(2 1 1)-oriented B$_6$TeO$_{12}$ surface [Pnnm] by ML-r2SCAN meta-GGA → surface energy σ 0.66 J m⁻²
BeMo2O8 [C2/m], (001) surface by ML-r2SCAN+rVV10 → IP 8.63 eV
manganese aluminum gallium selenide Mn$_2$AlGaSe$_4$ [I$\bar{4}$] by ML-r2SCANh → high-frequency relative permittivity 5.96
(1 0 0)-oriented Cd$_2$CuS$_3$O$_{12}$ surface [P2$_1$], from the bulk band edges by ML-HSE06 hybrid DFT → IP 9.25 eV
Ni(111) deposited on MoB$_2$(01$\bar{1}$2) (rhombohedral MoB$_2$ structure) by ML-r2SCAN+rVV10 (remark: this method failed a lab check) → work of separation 3.97 J m⁻²
crystalline Os$_3$TiC$_4$ on an amorphous ZrO$_2$ substrate by ML-r2SCAN meta-GGA (remark: a learned potential made the glass) → work of separation with slabs frozen at the interface geometry 1.90 J m⁻²
amorphous YNb (atomic ratio Y:Nb = 59:41) by ML-r2SCAN meta-GGA (remark: a learned potential made the glass) → mass density 5.62 g/cm3
Mn-Be compound MnBe [Pm$\bar{3}$m] by ML-DFT (PBEsol) → shear modulus 83 GPa
two-layer TaOBr$_2$ by ML-r2SCAN+rVV10 (remark: this method failed a lab check) → work of separation 0.234 J m⁻²
cesium lanthanum lead sulfide CsLaPb$_3$S$_8$ [R$\bar{3}$m], (02$\bar{2}$1)-oriented surface, from the bulk band edges by ML-r2SCAN+rVV10 → IP 5.76 eV
P41212 SiO2(100) on P4/nmm BaZrN2(001) by ML-r2SCAN+rVV10 with HSE06 band edges → barrier height for holes going from SiO$_2$ to BaZrN$_2$ -3.63 eV
Gd2ZnPtO6 [P21/c], (010) surface by an ML model of the study of adsorption in HSE06+D4 (starting from r2SCAN's structures) → energy of adsorption of OH from the D4-corrected HSE06 hybrid functional 0.13 eV
amorphous Si74B19Ti7 oxide by ML-r2SCAN+rVV10 (remark: a learned potential made the glass) → Young's modulus (Y) 54 GPa
ZrW2O8 [P-3m1], (0001) surface, from the bulk band edges by ML-r2SCAN+rVV10 → IP 9.34 eV
K3BaCu8 [R3m], neutral Ba vacancy, Ba-rich by ML-r2SCAN meta-GGA → ΔE$_f$ 0.84 eV
GaBP$_2$ [I$\bar{4}$2d], B vacancy hopping, ion charge: 3, path: the easiest by ML-HSE06 on a learned potential's paths → diffusion energy barrier 3.12 eV
NaNO3 [R3m] by ML-r2SCAN meta-GGA → ε$_s$ 4.37
aluminum chromium sulfide AlCrS$_3$ [P3m1] by ML-r2SCAN+rVV10 → conduction-band effective mass 1.61 m_0
lanthanum gallium phosphide La$_2$GaP$_3$ [C2/c], Ga on the La site by ML-r2SCAN with HSE06 band edges (remark: further charges may be stable) → trap level E$_t$ − E$_v$ (0/+1) 0.16 eV
strontium hafnium oxide Sr$_2$Hf$_7$O$_{16}$ [R$\bar{3}$], Sr on the Hf site, optimal growth conditions for forming the defect by ML-r2SCAN with HSE06 band edges (remark: further charges may be stable) → midgap formation energy 0.46 eV
(0 0 1)-oriented SrYBS$_4$ surface [P2$_1$/m] by ML-r2SCAN+rVV10 → IP 3.55 eV
MnTiSiO$_5$ [C2/c], pair of Ti_Mn and Mn_Ti antisite defects, charge: 0 by ML-r2SCAN meta-GGA → E$_f$ (close antisite pair) 0.96 eV
monolayer Sb2Te3 on MoSi2(110) by ML-r2SCAN+rVV10 with HSE06 band edges (remark: this method failed a lab check) → n-type barrier height -0.24 eV
TiSi on 4H-SiC(0001) by ML-r2SCAN with HSE06 band edges (remark: this method failed a lab check) → n-type barrier height 1.18 eV